formula, space group, method, n at 589 nm
ZnCuO2(O2), P-1, ML-r2SCAN shifted to the HSE06 gap, 2.84